# A fitted model's guesses for possibly hypothetical materials (not calculations)

1. NiVSeO6 (space group P21212), (010) surface: ML-r²SCAN+U+rVV10 ionization energy 7.26 eV
2. MgWMo2Se6(0 1 0) surface (space group No. 15): ML-r²SCAN+rVV10 ionization energy 4.86 eV
3. BaSnTeO6 (space group P312), (11-22) surface: ML-r²SCAN+rVV10 ionization energy 6.51 eV
4. SrSnO3(1 3 0) surface (space group No. 63): ML-r2SCAN ionization energy 4.60 eV
5. Mg2Ga2Se5(0001) surface (space group No. 164): ML-r²SCAN+rVV10 ionization energy 5.29 eV
6. RbBO2(1 1 2) surface (space group No. 140): ML-r2SCAN ionization energy 4.40 eV
7. K6V6Sn6S9O52(0 1 -1) surface (space group No. 2): ML-r2SCAN ionization energy 5.17 eV
8. SrCu2SnSe4(01-12) surface (space group No. 154): ML-r2SCAN ionization energy 4.91 eV
9. As2Te2Se(2 0 1) surface (space group No. 12): ML-r²SCAN+rVV10 ionization energy 5.09 eV
10. Ca2NiF6 (space group P-3), (10-11) surface: ML-r²SCAN+U ionization energy 7.53 eV
11. Y2ZnNiSe5 (space group C2/m), (20-1) surface: ML-r2SCAN ionization energy 5.51 eV
12. LaIn3Te6(1 3 1) surface (space group No. 12): ML-r2SCAN ionization energy 5.49 eV
13. Rb8Tl4Si3I9(1 0 0) surface (space group No. 217): ML-r2SCAN ionization energy 3.63 eV
14. Rb2NdIO6(1 0 0) surface (space group No. 225): ML-r²SCAN+rVV10 (remark: 4f levels left out) ionization energy 4.35 eV
15. CeSF2 (space group P63/mmc), (10-10) surface: ML-r²SCAN+rVV10 ionization energy 6.25 eV
16. RaTiO3 (space group P63/mmc), (10-10) surface: ML-r2SCAN ionization energy 4.07 eV
17. ZrTaN3 (space group R-3), (21-34) surface: ML-r2SCAN ionization energy 4.90 eV
18. BaBYO4(1 0 0) surface (space group No. 4): ML-r2SCAN ionization energy 4.78 eV
19. Ge3CrO6(0 1 0) surface (space group No. 15): ML-r2SCAN ionization energy 5.08 eV
20. CuBa4O5(1 0 -2) surface (space group No. 12): ML-r²SCAN+U ionization energy 2.89 eV
21. YB3O6(11-20) surface (space group No. 186): ML-r2SCAN ionization energy 7.05 eV
22. Be(BH4)F (space group Cmc21), (110) surface: ML-r²SCAN+rVV10 ionization energy 8.12 eV
23. MgCa4O5(3 1 -2) surface (space group No. 12): ML-r2SCAN ionization energy 4.35 eV
24. K3Mo2O6F3(0001) surface (space group No. 194): ML-r2SCAN ionization energy 6.54 eV
25. KCa2Nb3O10 (space group P21/m), (10-1) surface: ML-PBEsol ionization energy 5.33 eV
26. BeSiSb2(1 1 0) surface (space group No. 122): ML-r²SCAN+rVV10 ionization energy 4.95 eV
27. ErBiO3 (space group R3c), (10-10) surface: ML-r2SCAN (remark: 4f levels left out) ionization energy 5.14 eV
28. Li7Zn4GaN6(1 1 1) surface (space group No. 21): ML-PBEsol ionization energy 3.40 eV
29. MgPbCl4(1 0 0) surface (space group No. 12): ML-r2SCAN ionization energy 7.60 eV
30. W2(SO3)2(SO4) (space group No. 15), (1 0 0) surface: ML-r2SCAN ionization energy 5.78 eV
31. Na2AgTaS4(0 0 1) surface (space group No. 70): ML-r2SCAN ionization energy 5.53 eV
32. Sc2TeSe2(1 0 0) surface (space group No. 84): ML-r²SCAN+rVV10 ionization energy 5.74 eV